# Output of a DFT surrogate

| Compound | Symmetry | Theory | Remark | Estimated energy gap [eV] |
|---|---|---|---|---|
| monoclinic CrCeOSe₂ | C2/m, No. 12 | ML-HSE | - | 0.16 |
| NaAgO | I4/mmm | ML-HSE | - | 2.49 |
| triclinic Hg₄In₂Cd₆Te₈S₅ | P-1, No. 2 | ML-HSE | - | 1.09 |
| rhombohedral thallium strontium oxide (Tl₂SrO₂) | R-3m, No. 166 | ML-DD-r2SCANH with spin-orbit coupling | - | 2.68 |
| monoclinic Cs₃SiSe₃ | C2/m, No. 12 | ML-GW (G0W0@r2SCAN) | - | 4.10 |
| Li11NbU6O24 | P1 | ML-HSE | - | 2.84 |
| trigonal Np₂H₂TeSe | P-3m1, No. 164 | ML-HSE | - | 1.39 |
| monoclinic lithium nickel vanadium oxide (Li₆Ni₂V₄O₁₅) | P2/c, No. 13 | ML-HSE | - | 3.70 |
| monoclinic beryllium indium chromium sulfide (BeIn₂Cr₂S₆) | C2/m, No. 12 | ML-HSE | - | 0.72 |
| tetragonal cesium silver gallium oxide (CsAgGa₂O₄) | I-4, No. 82 | ML-HSE | - | 2.84 |
| K2BaCd2O4 | C2/m | ML-HSE | - | 2.54 |
| CaBeBr4 | P-42c | ML-HSE | - | 5.87 |
| orthorhombic europium yttrium selenide (EuY₂Se₄) | Pnma, No. 62 | ML-HSE | - | 1.41 |
| monoclinic C₇H₈O | P2₁, No. 4 | ML-HSE | - | 4.66 |
| SrVF6 | C2/m | ML-HSE | - | 3.24 |
| monoclinic potassium yttrium plutonium oxide (K₂Y₂PuO₆) | C2/m, No. 12 | ML-HSE | - | 3.42 |
| SrZnAsF | P-3 | ML-HSE | - | 1.66 |
| Mn5GeSb3Se14 | Pm | ML-HSE | - | 0.35 |
| AgCuPtS2 | P21/c | ML-HSE | - | 0.81 |
| hexagonal francium chloride (FrCl₃) | P6₃/mmc, No. 194 | ML-HSE06+D3 | - | 3.81 |
| SbAsSe3 | P4/nnc | ML-HSE | - | 0.54 |
| Sr4Pr6O12(O2) | R3 | ML-HSE | 4f levels left out | 2.82 |
| SrSbF7 | P-1 | ML-HSE | - | 6.32 |
| hexagonal yttrium hafnium manganese phosphide (Y₂Hf₃Mn₅P₅) | P-62m, No. 189 | ML-HSE | - | 0.00 |